Estimates from a network trained on simulations (not simulated directly)

We ran ML-r²SCAN with HSE06 band edges on the Pd3B/SiGe(100) metal-semiconductor junction (remark: this method failed a lab check) and found that its n-type barrier height is 0.7 eV.

We ran ML-r²SCAN with HSE06 band edges on the WP2/GaAs(100) metal-semiconductor junction (remark: this method failed a lab check) and found that its n-type barrier height is 0.7 eV.

When the WNi4/Ge(110) metal-semiconductor junction is calculated with ML-r²SCAN with HSE06 band edges (remark: this method failed a lab check), the n-type barrier height is 0.6 eV.

When Nb3Ga2 on diamond(111) is calculated with ML-r²SCAN with HSE06 band edges (remark: this method failed a lab check), the n-type barrier height is 4.0 eV.

When the ZrVSi/c-BN(110) metal-semiconductor junction is calculated with ML-r²SCAN with HSE06 band edges (remark: this method failed a lab check), the n-type barrier height is 3.0 eV.

We ran ML-r²SCAN with HSE06 band edges on the CaAl2/BP(110) metal-semiconductor junction (remark: this method failed a lab check) and found that its n-type barrier height is 1.4 eV.

We ran ML-r²SCAN with HSE06 band edges on Y3Si5 on ZnO(0001) (remark: this method failed a lab check) and found that its n-type barrier height is -0.6 eV.

When the WRh3/Si(100) metal-semiconductor junction, with interfacial Te is calculated with ML-r²SCAN with HSE06 band edges (remark: this method failed a lab check), the n-type barrier height is 0.5 eV.

When the ScCu/InP(110) metal-semiconductor junction is calculated with ML-r²SCAN with HSE06 band edges (remark: this method failed a lab check), the n-type barrier height is 0.1 eV.

We ran ML-r²SCAN with HSE06 band edges on the Au3Cu/ZnO(000-1) metal-semiconductor junction (remark: this method failed a lab check) and found that its n-type barrier height is 0.9 eV.

We ran ML-r²SCAN with HSE06 band edges on the VIr/InAlAs2(110) metal-semiconductor junction (remark: this method failed a lab check) and found that its n-type barrier height is 0.5 eV.

When the PdSn3/SiGe(110) metal-semiconductor junction is calculated with ML-r²SCAN with HSE06 band edges (remark: this method failed a lab check), the n-type barrier height is 0.8 eV.